Estimated by a model fitted to DFT

| compound | functional | remark | W_sep [J/m^2] |
|---|---|---|---|
| TiTe2(0001)/Li2ZrF6(10-10) interface | ML-predicted r2SCAN+rVV10 | this method failed a lab check: work of separation | 0.17 |
| Mg(0001) on CoSi2(110) (fluorite structure) | ML-predicted r2SCAN+rVV10 | this method has passed no lab check, and failed one on pairs that react | 2.19 |
| PrMg2(111)/SrSe(100) interface | ML-predicted r2SCAN+rVV10 | this method failed a lab check: work of separation | 0.82 |
| ThN(100)/BiAlO3(11-20) interface | ML-predicted r2SCAN+rVV10 | this method failed a lab check: work of separation | 3.02 |
| wurtzite CuI(11-20)/hexagonal CdSe(11-20) interface | ML-predicted r2SCAN+rVV10 | - | 0.67 |
| P63/mmc Ti2AlN(10-10) on P4/mmm CoPt(001) | ML-predicted r2SCAN+rVV10 | - | 3.13 |
| P63/m AcCl3(10-10) on I4/mmm Sm2O2Te(103) | ML-predicted r2SCAN+rVV10 | - | 0.54 |
| CuTe(001)/As2Te3(100) interface | ML-predicted r2SCAN+rVV10 | this method failed a lab check: work of separation | 0.28 |
| Pm-3m SmRh(110) on R-3m CdCl2(0001) | ML-predicted r2SCAN+rVV10 | this method failed a lab check: work of separation | 0.91 |
| Sr2Nb2O7(010)/BaZnO2(01-12) interface | ML-predicted r2SCAN+rVV10 | - | 0.97 |
| P42/mnm CrO2(110) on Im-3m V(110) | ML-predicted r2SCAN+rVV10 | - | 4.41 |
| P-3m1 Nd2O3(0001) on R-3 ScCl3(0001) | ML-predicted r2SCAN+rVV10 | - | 0.28 |
| I41/a BaMoO4(112) on I-4 Cu2ZnSnS4(001) | ML-predicted r2SCAN+rVV10 | - | 0.74 |
| TaSe3(10-2)/HfS3(001) interface | ML-predicted r2SCAN+rVV10 | this method failed a lab check: work of separation | 0.2 |
| Pd7Se2(001)/hexagonal MoS2(0001) interface | ML-predicted r2SCAN+rVV10 | this method failed a lab check: work of separation | 0.74 |
| R-3c Ni3C(11-23) on P4/nmm ZrSiS(001) | ML-predicted r2SCAN+rVV10 | - | 1.87 |
| Zr2InN(0001)/SrCuAs(11-20) interface | ML-predicted r2SCAN+rVV10 | this method failed a lab check: work of separation | 2.31 |
| TiSi2(010) (Cmcm)/ZrS3(001) interface | ML-predicted r2SCAN+rVV10 | this method failed a lab check: work of separation | 2.16 |
| R-3 Y6WO12(10-11) on P3121 AlPO4(0001) | ML-predicted r2SCAN+rVV10 | - | 2.49 |
| F-43m BN(100) on Fm-3m NaF(100) | ML-predicted r2SCAN+rVV10 | - | 0.7 |
| Fm-3m ScSe(100) on F-43m GaAs(110) | ML-predicted r2SCAN+rVV10 | this method failed a lab check: work of separation | 1.01 |
| Rh(111)/NbTe4(111) interface | ML-predicted r2SCAN+rVV10 | - | 2.44 |
| Mo(110)/SrHg(100) interface | ML-predicted r2SCAN+rVV10 | - | 2.46 |
| Pnma PdGe(011) on Fd-3m PrPt2(100) | ML-predicted r2SCAN+rVV10 | - | 2.77 |